# Approximate values from a learned model for real and hypothetical materials (not simulated directly)

We ran ML-r2SCAN+rVV10 on CsPbF₃(100) [Pm3̄m] with a TiSi₂(010) [Fddd] overlayer (remark: this method failed a lab check) and found that its work of separation is 0.89 J m-2. We ran ML-r2SCAN+rVV10 on CaZn₂P₂(0001) [P3̄m1] with a ZrO₂(001) [P4₂/nmc] overlayer (remark: this method failed a lab check) and found that its work of separation is 0.66 J m-2. We ran ML-r2SCAN+rVV10 on NbAs(001) [I4₁md] with an Ir(111) [Fm3̄m] overlayer (remark: this method failed a lab check) and found that its work of separation is 5.64 J m-2. When Cc Cu2GeS3(010) on Fm-3m BaS(100) is calculated with ML-r2SCAN+rVV10 (remark: this method failed a lab check), the work of separation is 0.56 J m-2.